# Output of a DFT surrogate for known or invented materials (not simulated directly)

[ML-r²SCAN with HSE06 band edges] MgAu on β-Ga2O3(100) (remark: this method failed a lab check): ΦBn = 0.14 eV
[ML-r²SCAN+rVV10] Na7Li21Sb4S8 (space group P2/c): hole effective mass mp* = 0.66 m0
[ML-r2SCAN] Ba10Cr2Cu5Mo3O30 (space group Immm): estimated energy gap = 0.37 eV
[ML-r²SCAN with HSE06's shift] amorphous Bi60Pb40 oxide (remark: a learned potential made the glass; this method failed a lab check): estimated Eg (Tauc) = 2.84 eV
[ML-r²SCAN+rVV10 with HSE06 band edges] Cr(110) on Si2N2O(110) (sinoite structure): ΦBn = 3.76 eV
[ML-r2SCAN] Na2MgZr2F14 (space group Pccm): CBM effective mass = 17.9 m0
[ML-r2SCAN] Sr12Se3SO24 (space group Cmcm): static dielectric constant κ = 15.7
[ML-r2SCAN] HfO2 with a MgNb overlayer (remark: a learned potential made the glass; this method failed a lab check): Φm,eff = 3.30 eV
[ML-r2SCAN] amorphous Si53Y23Ge24 oxide (remark: a learned potential made the glass): εs = 7.28
[ML-r²SCAN+rVV10] a-Zr10Ga74Te16 (remark: a learned potential made the glass): material density = 5.96 g cm⁻³
[ML-r2SCAN] CaYNi8C2 (space group P6/mmm): E_form = -0.23 eV atom⁻¹
[ML-r²SCAN with HSE06's shift] a-Ti7Se93 (remark: a learned potential made the glass; this method failed a lab check): estimated Eg (Tauc) = 1.40 eV
[ML-HSE06] cesium auride oxide (Cs3AuO) (space group Ama2), (311) surface plane, from the bulk band edges: valence band maximum below the vacuum level = 2.52 eV
[ML-r2SCAN] intermetallic LaZn10Pd2 (space group Amm2): B0 = 99 GPa
[ML-r2SCAN] ZrO2 with a Ti3Pd overlayer, with 4.5 interfacial O atoms per nm² (remark: a learned potential made the glass): ideal work of separation with unrelaxed surfaces = 4.13 J/m^2
[an ML model of a dielectric-dependent hybrid+SOC] NaTa0.75Sb0.25O3/LaAlO3 on KTaO3(001) (remark: this method failed a lab check): valence band offset (NaTa0.75Sb0.25O3 relative to LaAlO3) = -0.34 eV
[ML-r2SCAN] niobia (Nb2O5) (space group P-1): hole effective mass mp* = 4.1 m0
[ML-r²SCAN+rVV10 with HSE06 band edges] hexagonal Re(0001)/rhombohedral RbNdS2(0001) contact (remark: this method failed a lab check; 4f levels left out): ΦBn = 2.86 eV
[ML-r²SCAN+rVV10] zinc-blende ZnTe(110) with a cubic Li2Te(111) overlayer (remark: this method failed a lab check): W_sep = 0.24 J/m^2
[ML-r2SCAN] crystalline HfYN2 on amorphous HfO2 (remark: a learned potential made the glass; this method failed a lab check): Φm,eff = 3.35 eV
[ML-r²SCAN+rVV10] RaMgPO4·H2O (space group Pmn21), (120) surface plane: valence band maximum below the vacuum level = 5.02 eV
[ML-r2SCAN] Zn4InCoB2O10 (space group P21), V_O×, O-rich growth conditions: E_f = 3.45 eV
[ML-r²SCAN+U] Ti2CoBi2PdO10 (space group P-3): E_form = -1.94 eV atom⁻¹
[ML-r²SCAN+rVV10] amorphous 31.6In2O3–46.1ZnO–22.4SnO2 (mol%) (remark: a learned potential made the glass): Young's modulus = 108 GPa